Q: What does ML-r²SCAN give for tetragonal Li₂BaSiS₄ (I4̄2m, no. 121)?
A: The mean electron mass is 0.46 m_e.

Task: estimate the ML-r²SCAN+rVV10 result for amorphous P₀.₇₁Hf₀.₁₇Sn₀.₁₂O₂.₃₅ (remark: a learned potential made the glass).
Answer: density 3.75 g/cm³

Task: estimate the ML-r²SCAN+rVV10 result for InAl3Sb4 (P-43m).
Answer: mean linear thermal expansion at 300 K 4.8 ppm/K

Q: What does ML-r²SCAN+rVV10 with HSE06 band edges give for SiO₂(001) [P4₁2₁2] deposited on SrS(100) [Fm3̄m]?
A: The valence offset (film less substrate) is -2.70 eV.